compound & symmetry & case & method & remark & result \\
\hline
intermetallic TiOsSn & F$\bar{4}$3m, no. 216 & - & ML-HSE06 & - & predicted minimum direct band gap with spin-orbit coupling 1.06 eV \\
BiSbF$_{10}$ & P$\bar{1}$, no. 2 & - & ML-r2SCAN+rVV10 & - & elastic stiffness C33 35 GPa \\
Hf2AgSb3 & P-4m2 & - & ML-r²SCAN & - & elastic stiffness C66 70.0 GPa \\
La$_2$VAs$_2$ (lanthanum vanadium arsenide) & P6$_3$/mmc, no. 194 & - & ML-r²SCAN & - & 550 nm reflectance 38.0 % \\
intermetallic Np$_2$Rh$_3$ & Ia$\bar{3}$, no. 206 & - & ML-r²SCAN & - & dip reflectivity R$_{dip}$ 51.2 % \\
MnGe$_8$N$_{10}$ & R$\bar{3}$, no. 148 & - & ML-HSE06 & - & predicted direct band gap 2.69 eV \\
LuTiN$_2$ (lutetium titanium nitride) & R$\bar{3}$m, no. 166 & - & ML-r²SCAN & - & E-modulus 420 GPa \\
Ba$_2$Bi$_2$O$_5$ (barium bismuth oxide) & P2$_1$/c, no. 14 & tin-on-bismuth substitution (Sn$_\text{Bi}$), growth conditions most conducive to defect formation & ML-r2SCAN with HSE06 band edges & further charges may be stable & E$_{form}$ at the VBM (q = 0) 1.57 eV \\
AlHfTaN$_4$ (aluminum hafnium tantalum nitride) & P2$_1$/c, no. 14 & - & ML-r2SCAN + spin-orbit coupling & - & VB spin splitting 0.00 meV \\
NaCa3AlMo5O20 & P-1 & - & ML-r2SCAN + spin-orbit coupling & - & linear spin-splitting coefficient of the conduction band 0.0000 eV Å \\
CeRu₂Ga₃ & R3, No. 146 & - & ML-r²SCAN & - & imaginary dielectric function ε$_2$ (interband only) at 1 eV 38.9 \\
Lu2Ge2O7 & P43212 & at 300 K & ML-r²SCAN & - & κ-weighted median phonon speed 2.73 km s⁻¹ \\
KLiTeCl$_6$ & P312, no. 149 & - & ML-r2SCAN+rVV10 shifted to the HSE06 gap & - & n$_{⊥c}$ (λ = 589 nm) 2.06 \\
hexagonal LaSeF(10$\bar{1}$0)/TiO$_2$(112) [I4$_1$/amd] & - & - & ML-r2SCAN+rVV10 & - & closest atomic contact across the interface 1.97 Å \\
intermetallic Y$_8$RuRh$_2$ & C2/m, no. 12 & - & ML-r²SCAN & - & opaque-surface solar absorptance α$_{sol}$ 46.3 % \\
SbGaCr2S6 & P21/m & - & ML-r²SCAN & - & maximum phonon frequency 415 1/cm \\
Cu$_8$ZnGe$_2$ (copper zinc germanide) & Immm, no. 71 & - & ML-r2SCAN+rVV10 & - & imaginary dielectric function ε$_2$ (interband only) at 5 eV 6.92 \\
Ni$_3$GeO$_5$ & R$\bar{3}$m, no. 166 & - & ML-r2SCAN+U+rVV10 & - & energy of the lowest non-ferromagnetic order relative to the ferromagnetic state -61 meV per magnetic atom \\
HfTi2Ge3F18 & P-1 & - & ML-r2SCAN shifted to the HSE06 gap & - & birefringence at a wavelength of 589 nm 0.044 \\
Tm$_2$GeTe$_4$ & Fd$\bar{3}$m, no. 227 & - & ML-r2SCAN+rVV10 & - & vibrational contribution to the free energy at 200 K -22.8 meV atom⁻¹ \\
KCoO2 & P4/nmm & at 300 K & ML-r2SCAN+U & - & anharmonic phonon line width in % of frequency (heat-capacity-weighted average) 2.04 \\
NbFe2B4 & Immm & - & ML-r²SCAN & - & lowest free-carrier plasma energy 2.91 eV \\
CuGaSiTe$_4$ & I$\bar{4}$, no. 82 & - & ML-r2SCAN+rVV10 & - & crystal density 5.56 g cm⁻³ \\
Ca47TiSn16Mg16 & I4/mmm & - & ML-r²SCAN & - & net magnetization 0.010 μ_B/atom \\
Zn$_8$Ni$_4$Pt$_3$O$_{15}$ (zinc nickel platinum oxide) & Cc, no. 9 & evaluated at temperature T = 300 K & ML-r²SCAN & - & κ-weighted median phonon speed 2.47 km s⁻¹ \\
SbSnTe$_2$ & R3m, no. 160 & - & ML-r2SCAN+rVV10 & - & ⟨ω$_{ph}$⟩ 81 1/cm \\
FrK$_2$PdF$_5$ (francium potassium palladium fluoride) & P4/mbm, no. 127 & - & ML-r2SCAN + spin-orbit coupling & - & VB spin splitting 0.00 meV \\
intermetallic Y$_4$RhCo$_2$ & R$\bar{3}$m, no. 166 & - & ML-r²SCAN & - & unscreened Drude ħω_p 2.35 eV \\
Cs2Cu2HfSe4 & P42/mcm & - & ML-r2SCAN+rVV10 shifted to the HSE06 gap & - & predicted excess of the optical onset over the energy gap 0.411 eV \\
intermetallic Zn$_2$In$_5$Al & Immm, no. 71 & - & ML-r²SCAN & - & transverse wave speed c$_T$ 1.21 km s⁻¹ \\
intermetallic Ca$_3$Ru$_4$Zn$_4$ & I$\bar{4}$3m, no. 217 & - & ML-r²SCAN & - & resistivity–mean free path product (ρλ) 90 ×10⁻¹⁶ Ω m² \\
Ca$_5$GeP$_2$ & I4/mcm, no. 140 & - & ML-r2SCAN+rVV10 & - & product of resistivity and electron mean free path along the most favourable axis 316 ×10⁻¹⁶ Ω m² \\